This document contains no calculations or measurements, only machine-learned estimates of what each named method would give. Some random noise has been added.

Note on a complex of Ta at an interstitial site and Se replacing O in rutile TiO2: complex binding energy for neutral defects (positive means attraction) with ML-estimated HSE06 is 0.56 eV.
With exchange and correlation described by ML-estimated HSE06, the Eb (positive means attraction) for neutral defects for a defect pair of a Si dopant on a Sc site and a native O interstitial (Si(Sc)–O(i)) in cubic Sc2O3 is 3.4 eV.
The ML-estimated HSE06 E_bind (neutral defects, isolated defects minus complex) for a Sb–H defect pair (SbN–HN) in AlN (aluminum nitride) is 1.3 eV.
The ML-estimated HSE06 data give the E_bind (neutral pair from neutral constituents, energy released on pairing) for the lithium–hydrogen complex (Li_B–H_i) in h-boron nitride (P6_3/mmc) as 5.8 eV.
Evaluating the E<sub>b</sub> for neutral defects (> 0 is attractive) for a defect pair of a Re atom occupying a Sn lattice site and a P atom occupying an O lattice site in rutile stannic oxide with ML-estimated HSE06 gives about 1.5 eV.
Modelling Hf-site Zr adjacent to interstitial H in ferroelectric orthorhombic hafnium oxide with ML-estimated HSE06, one finds that the E_bind for neutral pair from neutral constituents (positive means attraction) is about 1.6 eV.
What does ML-estimated HSE06 give for the E_b for neutral defects (positive if bound) of N on Te's site next to Sr on Cd's site in zinc-blende CdTe (F-43m)? about 1.1 eV.
According to ML-estimated HSE06, the Eb (neutral pair from neutral constituents, positive means attraction) for Li on Cu's site next to interstitial Zr in Cu2O (Pn-3m) equals about 0.5 eV.
Question: For the Sr(Si)–Ni(Si) pair in zircon-type O4SiZr, what is the binding energy (> 0 is attractive) for neutral pair from neutral constituents in ML-estimated HSE06? Answer: 0.6 eV.
We report the ML-estimated HSE06 binding energy (positive if they attract) (between neutral defects) for a defect pair of germanium replacing tungsten and bismuth replacing selenium in 2H-tungsten diselenide (No. 194) as 0.35 eV.
Our ML-estimated HSE06 estimate of the pair binding energy for neutral defects (energy cost of separating the pair) for the Cr(i)-Na(i) associate in zinc-blende AsB is about 1.0 eV.
If ML-estimated HSE06 is used for the As_S–Co_i center in 2H-tungsten disulfide (P63/mmc), the resulting binding energy (positive if they attract) (between neutral defects) is 1.61 eV.
Density functional theory with ML-estimated HSE06 puts the binding energy of the complex (> 0 is attractive) for neutral defects for the Ta_Zn–Zr_Zn pair in zinc-blende ZnTe at about 0.8 eV.
For the complex binding energy (neutral defects, positive if bound) of a vacancy of O next to As on O's site in HfSiO4 (I41/amd), ML-estimated HSE06 yields 3.2 eV.
For Mo on Ce's site next to Ni on Ce's site in ceria (CeO2) (Fm-3m), ML-estimated HSE06 gives the binding energy of the complex (neutral defects, energy released on pairing) as about 1.08 eV.
For reference, the ML-estimated HSE06 pair binding energy for neutral defects (> 0 is attractive) for a Te–H defect pair (Te_O–H_i) in alpha-quartz silica (P3221, No. 154) is 0.1 eV.
The ML-estimated HSE06 data give the binding energy (positive if they attract) (between neutral defects) for a Sc interstitial defect neighboring Be at the Ge position in α-quartz germania as 7.5 eV.
Next is Cr on Al's site next to F on O's site in theta-Al2O3 (C2/m), where ML-estimated HSE06 puts the pairing energy for neutral defects (positive means attraction) at about 0.7 eV.
